A fitted model's guesses for known or invented materials.

MgWMo2Se6 in C2/c, No. 15 was studied in ML-r2SCAN+rVV10, where its energy distance to the next-lowest conduction band with the same spin orientation equals 0.06 eV.
CsKNpO4 in I4mm was studied in ML-DFT (r2SCAN), where its energy distance to the next-lowest conduction band with the same spin orientation equals 0.03 eV.
Li2CoInO4 in P2/m was studied in ML-r2SCAN+U, where its energy distance to the next-lowest conduction band with the same spin orientation equals 0.20 eV.
Na3MoH8 in I-42m, No. 121 was studied in ML-DFT (r2SCAN), where its energy distance to the next-lowest conduction band with the same spin orientation equals 0.68 eV.
Within ML-DFT (r2SCAN), Ba2AgCuF8 in P-1 is found to have an energy distance to the next-lowest conduction band with the same spin orientation of 2.66 eV.
yttrium ruthenate in Fd-3m, No. 227 was studied in ML-DFT (r2SCAN), where its energy distance to the next-lowest conduction band with the same spin orientation equals 0.13 eV.
Sr3Cr2S8 in P-1, No. 2 was studied in ML-r2SCAN+U, where its energy distance to the next-lowest conduction band with the same spin orientation equals 0.03 eV.
Within ML-DFT (r2SCAN), Sc4Fe2SeS7 in Pnma, No. 62 is found to have an energy distance to the next-lowest conduction band with the same spin orientation of 0.02 eV.